Approximate values from a learned model for real and hypothetical materials

ML-r2SCAN meta-GGA gives rhombohedral Ba12Au6N (R-3) a plasma frequency of 1.37 eV.

ML-r²SCAN+rVV10 predicts that tetragonal Sr4Bi2N (I4/mmm) has a plasma frequency of 2.20 eV.

ML-r2SCAN meta-GGA gives monoclinic Sr2PdAl (P21/m) a plasma frequency of 3.32 eV.

ML-r2SCAN meta-GGA gives tetragonal CaPd7Sb2 (I4/mmm) a plasma frequency of 4.31 eV.

ML-r2SCAN meta-GGA predicts that triclinic Au8InSb2 (P-1) has a plasma frequency of 4.91 eV.

ML-r2SCAN meta-GGA predicts that Ti4Mn4Si3GeRu4 (F-43m) has a plasma frequency of 1.24 eV.

ML-r²SCAN+rVV10 gives monoclinic Bi2CrSe4 (C2/m) a plasma frequency of 0.95 eV.

ML-r2SCAN meta-GGA predicts that monoclinic Ca2GaGe (P21/m) has a plasma frequency of 2.53 eV.

ML-r2SCAN meta-GGA gives monoclinic La10Sc5Te3S15 (C2/m) a plasma frequency of 2.57 eV.

ML-r2SCAN meta-GGA predicts that hexagonal Au7Ga3 (P63mc) has a plasma frequency of 4.71 eV.

ML-r2SCAN meta-GGA predicts that orthorhombic La3Y2Si3PPd18 (Amm2) has a plasma frequency of 2.90 eV.

ML-r²SCAN+rVV10, from the Fermi surface predicts that monoclinic Ta3C2 (C2/m) has a mean plasma frequency of 4.16 eV.

ML-r2SCAN meta-GGA predicts that trigonal Nb3ZrFe8 (P3m1) has a plasma frequency of 2.60 eV.

ML-r²SCAN, from the Fermi surface predicts that hexagonal Zr4Al2InAu (P63/mmc) has a mean plasma frequency of 3.02 eV.

ML-r2SCAN meta-GGA gives trigonal Ba4In4Co7Pd7 (P3m1) a plasma frequency of 2.65 eV.

ML-r2SCAN meta-GGA gives rhombohedral Sr2Mg6AgGa (R-3m) a plasma frequency of 3.14 eV.

ML-r²SCAN+rVV10 gives GePTe3 (P21/m) a plasma frequency of 2.56 eV.

ML-r2SCAN meta-GGA gives GeSe (P63/mmc) a plasma frequency of 1.87 eV.

ML-r2SCAN meta-GGA predicts that tetragonal YO4Pd5 (P4/mmm) has a plasma frequency of 2.40 eV.

ML-r2SCAN meta-GGA predicts that Mo4ZnB (P4/mcc) has a plasma frequency of 4.14 eV.

ML-r²SCAN+rVV10 predicts that monoclinic La4SbAsSe2 (P2/m) has a plasma frequency of 3.68 eV.

ML-r2SCAN meta-GGA predicts that Si2GeN (R-3m) has a plasma frequency of 3.83 eV.

ML-r2SCAN meta-GGA predicts that tetragonal ordered RhIn0.25Ga0.75 (I4/mmm) has a plasma frequency of 5.11 eV.

ML-r2SCAN meta-GGA predicts that Ho5Au2Sb (I4/mcm) has a plasma frequency of 2.21 eV.

ML-r2SCAN meta-GGA gives triclinic Ca3ScTl2Pt5 (P-1) a plasma frequency of 3.28 eV.

ML-r2SCAN meta-GGA gives BaLaIr3Ge5 (P4mm) a plasma frequency of 3.76 eV.

ML-r2SCAN meta-GGA predicts that MnCo2FeC (P4/mmm) has a plasma frequency of 3.40 eV.

ML-r2SCAN meta-GGA gives tetragonal RhNi9Zn2 (P4/mmm) a plasma frequency of 4.71 eV.

ML-r2SCAN meta-GGA gives Sc4AgIn3 (P4/mmm) a plasma frequency of 3.36 eV.

ML-r2SCAN meta-GGA gives orthorhombic Zr2O (Pnnm) a plasma frequency of 3.00 eV.

ML-r2SCAN meta-GGA gives tetragonal In3Ni8P6Rh4 (P42/mnm) a plasma frequency of 2.68 eV.

ML-r²SCAN+rVV10 predicts that monoclinic ordered La3AsSe0.5S1.5 (C2/m) has a plasma frequency of 3.82 eV.